Cs2AgPdF6 [Fm-3m, #225]
functional: ML-HSE06
estimated band gap: 0.1 eV

CoNi2O6 [P-31m]
functional: ML-HSE06
estimated band gap: 1.5 eV

Sr3MgSnGe3As8 [P31m, #157]
functional: ML-HSE06
estimated band gap: 0.0 eV

Cs2TlGeICl2O5 [I4mm, #107]
functional: ML-HSE06
estimated band gap: 3.2 eV

C24H16Cl4Hg2P6 [P-1, #2]
functional: ML-HSE06
estimated band gap: 3.4 eV

BaHgMg2Te4 [P4/nbm]
functional: ML-G0W0 with spin-orbit coupling
estimated band gap: 1.9 eV

B7H7NdNCu6 [C2/c, #15]
functional: ML-HSE06
remark: 4f levels left out
estimated band gap: 1.7 eV

Rb5SnSb3 [P2_1/c, #14]
functional: ML-HSE06
estimated band gap: 1.1 eV

RbAu2As [Cmcm, #63]
functional: ML-HSE06
estimated band gap: 1.3 eV

ThTi6VO12 [Cc, #9]
functional: ML-GW (G0W0 from r2SCAN)
estimated band gap: 0.6 eV

ordered Rb0.625K0.375H [R-3m, #166]
functional: ML-HSE06
estimated band gap: 3.8 eV

Ca3Y(CO3)F7 [Cmcm, #63]
functional: ML-HSE06+D3
estimated band gap: 7.7 eV

Ba4BiOSb [Cmcm, #63]
functional: ML-HSE06
estimated band gap: 1.1 eV

Sr3N2 [P6_3/mmc, #194]
functional: ML-HSE06
estimated band gap: 1.1 eV

La6Se5 [C2/m]
functional: ML-HSE06
estimated band gap: 0.0 eV

Te16H10NClO2 [I4mm, #107]
functional: ML-HSE06
estimated band gap: 1.0 eV

Cs9SbTe3 [Pm-3m]
functional: ML-HSE06
estimated band gap: 1.2 eV

CuNb3(MnO4)4 [Pm, #6]
functional: ML-HSE06
estimated band gap: 1.6 eV

Na2Sr3CeO6 [C2/m]
functional: ML-HSE06
estimated band gap: 4.4 eV

AsO2 [P2_1, #4]
functional: ML-G0W0 with spin-orbit coupling
estimated band gap: 5.8 eV

Sr7BiW16O48 [P1, #1]
functional: ML-HSE06
estimated band gap: 1.4 eV

BaSr2SeO6 [P-1]
functional: ML-DD-RSH-CAM with spin-orbit coupling
estimated band gap: 6.1 eV

La9CSb5O4 [P4/n, #85]
functional: ML-HSE06
estimated band gap: 0.1 eV

Sn3SiO8 [Immm]
functional: ML-HSE06
estimated band gap: 3.2 eV

Rb4Ag3Cl10 [I4/mmm, #139]
functional: ML-HSE06
estimated band gap: 0.0 eV

Rb3LaSc2S6 [C2/m, #12]
functional: ML-HSE06
estimated band gap: 3.0 eV

KLaW2O8 [C2/m]
functional: ML-HSE06
estimated band gap: 5.3 eV

Na2Sr2LaAlF12 [P3, #143]
functional: ML-HSE06
estimated band gap: 9.3 eV

Ca8Ti15TcO39Ir [Cm]
functional: ML-DD-r2SCANH with spin-orbit coupling
estimated band gap: 2.5 eV

NaCuZn6O8 [Fm-3m]
functional: ML-HSE06
estimated band gap: 1.7 eV

kesterite Ag2ZnSnTe4
functional: ML-HSE06+D3
estimated band gap: 0.9 eV

Mg3SSe2 [Immm]
functional: an ML model of an optimally tuned hybrid with spin-orbit coupling
estimated band gap: 3.6 eV